KH2PO2 (C2/c), K_H, at the chemical potential limit most favorable to the defect by ML-r²SCAN with HSE06 band edges (remark: further charges may be stable) → defect formation energy at mid-gap 1.3 eV
BaLaY3Si3O13 (P-3) by ML-DFT-HSE06 → estimated E_gap 6.5 eV
RuTe2 (Pa-3), At on Te's site by ML-DFT-HSE06 (remark: further charges may be stable) → (0/+1) charge transition level above the VBM 0.7 eV
IrRh gate on a-ZrO2 by ML-DFT-r2SCAN (remark: a learned potential made the glass; this method failed a lab check) → EWF 4.8 eV
Re3Hf gate on a-SiO2 by ML-DFT-r2SCAN (remark: a learned potential made the glass; this method failed a lab check) → EWF 3.9 eV
Y2O3 (Pnma), Hf_Y by ML-r²SCAN with HSE06 band edges (remark: further charges may be stable) → (0/+1) charge transition level above the VBM 4.2 eV
Sr3Ca3NiPd2 (P-62m), (10-10) facet by ML-DFT-r2SCAN → workfunction 2.5 eV
amorphous Si61B39 oxynitride with 58% N by ML-DFT-r2SCAN (remark: a learned potential made the glass) → DC dielectric constant 5.7